These calculated values have been blurred a little, so none is exact.

The short answer is that the approximate r2SCAN E<sub>m</sub> in the (0 0 1) plane for tungsten diffusing interstitially in 4H-carborundum (q=0) is 2.5 eV.
Here the barrier height for electrons going from ZrSe<sub>3</sub> to GeS for GeS/ZrSe<sub>3</sub> bilayer is given by approximate r2SCAN+rVV10 with HSE06 band edges as 1.45 eV.
We consider a substitutional Mn impurity (Ga or In site) at the In<sub>0.25</sub>Ga<sub>0.75</sub>As/GaAs(001) interface (1.56 × 10¹⁴ atoms per square centimeter), for which the approximate HSE06 substitutional impurity energy on the gallium site in the bulk region of GaAs, referenced to the principal interface site is about 0.2 eV.
Result for the SiGe(110)–Hf<sub>2</sub>Si interface, approximate r2SCAN with HSE06 band edges level, n-SBH: about 0.93 eV.
Here the barrier height for electrons going from ZnS<sub>0.625</sub>Te<sub>0.375</sub> to Zn<sub>0.3125</sub>Mg<sub>0.6875</sub>S<sub>0.75</sub>Se<sub>0.25</sub> for the junction between ZnTe<sub>0.375</sub>S<sub>0.625</sub> and Zn<sub>0.3125</sub>Mg<sub>0.6875</sub>S<sub>0.75</sub>Se<sub>0.25</sub>, (001) orientation, at the in-plane lattice constant of ZnS<sub>0.625</sub>Te<sub>0.375</sub> is given by approximate HSE06 + SOC as 0.1 eV.
With approximate PBE0, the pair binding energy for F<sub>i</sub><sup>0</sup> + F<sub>i</sub><sup>+1</sup> ⇌ (F<sub>i</sub>-F<sub>i</sub>)<sup>+1</sup> (positive if bound) for the fluorine–fluorine complex (F<sub>i</sub>–F<sub>i</sub>) in bixbyite diindium trioxide (remark: F_i–F_i(+1) can rearrange into a lower defect; F_i–F_i can rearrange into a lower defect; F_i(+1) can rearrange into a lower defect; F_i can rearrange into a lower defect) is -0.4 eV.
For the rhenium–oxygen complex (Re<sub>Mo</sub>–O<sub>S</sub>) in 2H-moly disulfide (No. 194) (remark: the donor level of Re_Mo is probably too deep), the approximate HSE06 pair binding energy for neutral defects (positive if bound) is about 0.02 eV.
We consider Mn on Ga's site next to interstitial F in wurtzite GaN (P63mc) (remark: Mn_Ga–F_i can rearrange into a lower defect), for which the approximate r2SCAN double donor level (+2/+1) above E<sub>v</sub> is -0.40 eV.
In the case of migration of the C<sub>O</sub>–V<sub>O</sub> pair in wurtzite beryllium monoxide (q=0), the E<sub>m</sub> in the (0 0 1) plane from approximate HSE06 is about 2.77 eV.
According to approximate r2SCAN, the Q<sub>d</sub> for W migration by the vacancy mechanism in Nb (Im-3m, bcc, on Nb's site, paired with a vacancy of Nb) equals about 3.77 eV.
Note that the approximate HSE06 + SOC barrier height for electrons going from Al<sub>0.5</sub>Ga<sub>0.5</sub>N to Al<sub>0.0625</sub>Ga<sub>0.9375</sub>N for the junction between Ga<sub>0.5</sub>Al<sub>0.5</sub>N and Ga<sub>0.9375</sub>Al<sub>0.0625</sub>N, (0001) orientation, at the in-plane lattice constant of GaN is -0.7 eV.
